The numbers that follow are not calculations or measurements: all are machine-learned estimates of what the specified method would give. Some random noise has been added.

Based on ML-estimated r2SCAN, the segregation energy per atom (most stable interface position minus a position inside the semiconductor) for the Be-on-Ge substitution at the PdIn/Ge(100) interface (remark: an idealized interface) is estimated at -0.9 eV.
Estimated work of separation (relaxed, with the impurity staying on whichever surface gives the lower energy) for Cr(110) on TiN(110) with 5.3e14 C atoms per square centimetre trapped beneath the film (remark: not checked against measurements) (ML-estimated r2SCAN): 3.1 J/m2.
In this work, the solute segregation energy (energy with the dopant at its preferred interface site less that with it in the semiconductor) for substitutional Al at the Si(111) face beneath a layer of ScSi (remark: an idealized interface) at the ML-estimated r2SCAN level is about -1.0 eV.
Modelling the Pt(111)/IrO2(110) boundary decorated with Al at 0.92 monolayer coverage (remark: not checked against measurements) with ML-estimated r2SCAN, one finds that the relaxed adhesion energy (work per area to split the interface, minimized over which surface keeps the impurity) is 3.19 J/m2.
